Learned estimates of DFT results for possibly hypothetical materials

Fr2Cu3HfF12 (R-3m)
functional: ML-r²SCAN
remark: without LO-TO splitting
highest phonon wavenumber at q = 0 (without LO–TO splitting): 590 cm^-1

Ba3MnAs2O9 (P-3m1)
functional: ML-r2SCAN+U
remark: without LO-TO splitting
highest phonon wavenumber at q = 0 (without LO–TO splitting): 665 cm^-1

Li2BaTe2 (P-3m1)
functional: ML-r2SCAN+rVV10
remark: without LO-TO splitting
highest phonon wavenumber at q = 0 (without LO–TO splitting): 306 cm^-1

Li12Mo5O17 (P-1)
functional: ML-r2SCAN+U
remark: without LO-TO splitting
highest phonon wavenumber at q = 0 (without LO–TO splitting): 779 cm^-1

CuV2Ga4 (I4/mmm)
functional: ML-r²SCAN
remark: without LO-TO splitting
highest phonon wavenumber at q = 0 (without LO–TO splitting): 293 cm^-1

BFe7O12 (P-1)
functional: ML-r²SCAN
remark: without LO-TO splitting
highest phonon wavenumber at q = 0 (without LO–TO splitting): 967 cm^-1

NbMn2 (C2/m)
functional: ML-r2SCAN+rVV10
remark: without LO-TO splitting
highest phonon wavenumber at q = 0 (without LO–TO splitting): 329 cm^-1

Nb3FeCo5Cu2Ni10 (Imma)
functional: ML-r2SCAN+rVV10
remark: without LO-TO splitting
highest phonon wavenumber at q = 0 (without LO–TO splitting): 334 cm^-1

Cu2AlBS4 (I-4)
functional: ML-r²SCAN
remark: without LO-TO splitting
highest phonon wavenumber at q = 0 (without LO–TO splitting): 602 cm^-1

CsHg4In2Ga3Se6S6 (P1)
functional: ML-r2SCAN+rVV10
remark: without LO-TO splitting
highest phonon wavenumber at q = 0 (without LO–TO splitting): 349 cm^-1

Na2CuO2 (C2/m)
functional: ML-r2SCAN+U
remark: without LO-TO splitting
highest phonon wavenumber at q = 0 (without LO–TO splitting): 561 cm^-1

CuSbRh2S2 (Pmma)
functional: ML-r²SCAN
remark: without LO-TO splitting
highest phonon wavenumber at q = 0 (without LO–TO splitting): 395 cm^-1